Wherever a method is named below, the value is a machine-learned estimate of what it would give, not a calculation or measurement. Some random noise has been added.

For In occupying one Si site at the interface of TiPt₃ (relaxed from COD 1539263) on silicon (100) (remark: an idealized interface), the segregation energy (final minus initial energy as the dopant leaves the semiconductor interior for the best interface site) expected from surrogate r2SCAN is -0.7 eV.
For interstitial Ru at an interface site in the Gd₃Si₅/germanium (110) stack (remark: an idealized interface), the interface segregation energy (lowest-energy interface site minus semiconductor bulk site) expected from surrogate r2SCAN is -5.10 eV.
In this work, the interface segregation energy (referenced to the dopant inside the semiconductor, negative if the best interface site attracts it) for Ga on the Si sublattice where copper monotelluride meets silicon (100) (remark: an idealized interface) at the surrogate r2SCAN level is -1.2 eV.
Q: What is the surrogate r2SCAN solute segregation energy (energy with the dopant at its preferred interface site less that with it in the semiconductor) for interstitial Co where Re₂P meets silicon (100) (remark: an idealized interface)? A: -1.97 eV.
When the NbPtSi/silicon (100) interface with an interstitial W atom (remark: an idealized interface) is treated with surrogate r2SCAN, the segregation energy (energy change on moving the dopant from inside the semiconductor to its most stable interface site) is about -2.4 eV.
The surrogate r2SCAN functional places the interfacial segregation energy (energy at the preferred interface site, taking the semiconductor interior as zero) for palladium monogermanide on silicon (111) with Sc at an interstitial site at the interface (remark: an idealized interface) at -1.91 eV.
For W at an interstitial site placed at the lithium (bcc)-on-silicon (111) interface (remark: an idealized interface), surrogate r2SCAN gives the segregation energy (final minus initial energy as the dopant leaves the semiconductor interior for the best interface site) as about -0.8 eV.
We consider lead on silicon (100) with the B interstitial at the interface (remark: an idealized interface), for which the surrogate r2SCAN interface segregation energy (referenced to the dopant inside the semiconductor, negative if the best interface site attracts it) is about -2.3 eV.
Here the segregation energy (negative when the best interface site is more stable than a site inside the semiconductor) for the Pt interstitial at the Y₃Au₂/SiGe (100) interface (remark: an idealized interface) is given by surrogate r2SCAN as -2.72 eV.
For a system consisting of Gd₃Si₅ (AlB2 type with ordered vacancies) on SiGe (100) with Ga substituting for Si at the interface (remark: an idealized interface), the surrogate r2SCAN dopant segregation energy (best interface site relative to the semiconductor interior, negative if the interface is preferred) is about -0.73 eV.
The interface segregation energy that surrogate r2SCAN assigns to the Hf_i defect located at the silicon (100)/ScNiSi (relaxed from COD 1523283) boundary (remark: an idealized interface) is -1.7 eV.
For an interface between V₃Pt (relaxed from COD 1538794) and silicon (111) containing interstitial Cr (remark: an idealized interface), the surrogate r2SCAN bulk-to-interface transfer energy (dopant energy at the best interface site minus that in the semiconductor) is -1.67 eV.
The value we adopt for the surrogate r2SCAN segregation energy (negative when the best interface site is more stable than a site inside the semiconductor) of the In-on-Si substitution at an interface site in the a-Mg₀.₈Al₀.₂O₁.₁/silicon (100) stack (remark: an idealized interface; a learned potential made the glass) is -0.3 eV.
In the case of interstitial Ni at the germanium (100) face beneath a layer of a-Lu₂O₃ (remark: an idealized interface; a learned potential made the glass), the minimum segregation energy (interface minus semiconductor interior, at the most favourable site) from surrogate r2SCAN is -0.6 eV.
